Estimated by a model fitted to DFT

Calculations on Fd-3m LuIr2(110) on P-31m Ta2N(10-10) with ML-r2SCAN+rVV10 yield a work of interfacial separation of 4.4 J/m^2.
With ML-r2SCAN+rVV10, we obtain for Co$_2$AlSi$_2$(11$\bar{2}$0) on top of BiPO$_4$(10$\bar{1}$0) (remark: this method failed a lab check: work of separation) a work of interfacial separation of 1.13 J/m^2.
Calculations on CoAl(100) on top of LaRu$_2$(111) with ML-r2SCAN+rVV10 yield a work of interfacial separation of 3.7 J/m^2.
Calculations on Ag(111) on top of Nb$_4$O$_5$(100) with ML-r2SCAN+rVV10 yield a work of interfacial separation of 2.22 J/m^2.
With ML-r2SCAN+rVV10, we obtain for Ti$_2$GaC(0001) on top of Ta$_2$Si(101) a work of interfacial separation of 4.1 J/m^2.
With ML-r2SCAN+rVV10, we obtain for the interface between Ca(001) and α-MoB-structured MoB(110) (remark: this method has passed no lab check, and failed one on pairs that react) a work of separation (WoS) of 2.3 J/m^2.
With ML-r2SCAN+rVV10, we obtain for CoSn$_2$(110) on top of CuGaS$_2$(103) (remark: this method failed a lab check: work of separation) a work of interfacial separation of 1.21 J/m^2.
With ML-r2SCAN+rVV10, we obtain for Zr$_2$InN(0001) on top of CuAu$_3$(111) a work of interfacial separation of 3.68 J/m^2.
With ML-r2SCAN+rVV10, we obtain for Cmcm FeAl6(001) on Pmc21 AlGaN2(010) [wurtzite (10-10)] (remark: this method failed a lab check: work of separation) a work of interfacial separation of 2.25 J/m^2.
Calculations on NiMnSb(110) on top of NbSe$_2$(0001) with ML-r2SCAN+rVV10 yield a work of interfacial separation of 1.11 J/m^2.
Calculations on YPt$_3$(110) on top of Ir(110) with ML-r2SCAN+rVV10 yield a work of interfacial separation of 4.42 J/m^2.
With ML-r2SCAN+rVV10, we obtain for the interface between Y(0001) and anti-rutile-structured Ti$_2$N(110) (remark: this method has passed no lab check, and failed one on pairs that react) a work of separation (WoS) of 2.59 J/m^2.
With ML-r2SCAN+rVV10, we obtain for I41/amd ZrSiO4(100) on Pa-3 ZnSe2(100) a work of interfacial separation of 0.51 J/m^2.
With ML-r2SCAN+rVV10, we obtain for Ta$_2$C(10$\bar{1}$0) on top of Sr$_3$As$_4$(010) (remark: this method failed a lab check: work of separation) a work of interfacial separation of 2.6 J/m^2.
Calculations on Ag$_3$Sn(100) on top of YPt$_3$(111) with ML-r2SCAN+rVV10 yield a work of interfacial separation of 2.65 J/m^2.
Calculations on CoSn(0001) on top of Na$_3$Sb(0001) with ML-r2SCAN+rVV10 (remark: this method failed a lab check: work of separation) yield a work of interfacial separation of 1.12 J/m^2.
Calculations on LuMg(110) on top of WC(10$\bar{1}$0) with ML-r2SCAN+rVV10 yield a work of interfacial separation of 4.05 J/m^2.
Calculations on the interface between Be(0001) and anti-rutile-structured Ti$_2$N(110) with ML-r2SCAN+rVV10 (remark: this method has passed no lab check, and failed one on pairs that react) yield a work of separation (WoS) of 3.06 J/m^2.
Calculations on In(101) on Mo5Si3(101) (W5Si3 structure) with ML-r2SCAN+rVV10 (remark: this method has passed no lab check, and failed one on pairs that react) yield a work of separation (WoS) of 2.32 J/m^2.
With ML-r2SCAN+rVV10, we obtain for Mn$_2$Au(110) on top of SrMg$_2$Sb$_2$(0001) (remark: this method failed a lab check: work of separation) a work of interfacial separation of 1.31 J/m^2.
Calculations on I41/amd TbAsO4(100) on I41/amd YVO4(100) with ML-r2SCAN+rVV10 yield a work of interfacial separation of 1.65 J/m^2.
Calculations on Hf$_5$Te$_4$(110) on top of LaSF(001) with ML-r2SCAN+rVV10 (remark: this method failed a lab check: work of separation) yield a work of interfacial separation of 0.75 J/m^2.
Calculations on Ca$_2$Sn(100) on top of Pb$_3$O$_4$(100) with ML-r2SCAN+rVV10 yield a work of interfacial separation of 2.3 J/m^2.
With ML-r2SCAN+rVV10, we obtain for Pt(110) on top of Ta$_2$Si(211) a work of interfacial separation of 5.29 J/m^2.